ML estimates (not simulated directly).

Formula, Space group, Method, Shear elastic modulus [GPa]
IrNb5Ta2, I4/mmm, ML-DFT-r2SCAN, 75
Sc6TaAs3WS7, P-3m1, ML-DFT-PBEsol, 54
CaMg3Ni4O8, P-421c, ML-DFT-r2SCAN, 109
AlGaSe3, P2, ML-r2SCAN+rVV10, 22
NiAlBO4, R-3, ML-DFT-r2SCAN, 118
Ag6YGe2, P4/mmm, ML-DFT-r2SCAN, 29
BaKSb, F-43m, ML-DFT-r2SCAN, 9
TaRb3S4, I-43m, ML-DFT-r2SCAN, 8
CoAl15Bi8Sb8, C2, ML-r2SCAN+rVV10, 25
Au5SeSi, P4/mmm, ML-DFT-r2SCAN, 18
La12Si2GeSb2Te6As, P-62m, ML-DFT-PBEsol, 31
BiLiSrCs2P3, Pnma, ML-DFT-HSE06, 13
InTlCl2, P4mm, ML-DFT-r2SCAN, 7
Ti5Cr2O13, P-1, ML-r2SCAN+U+rVV10, 108
Au4Rh2Ag5Sc5La6, I4/mmm, ML-DFT-r2SCAN, 22
CrAgTe2O8, P-3m1, ML-DFT-r2SCAN, 26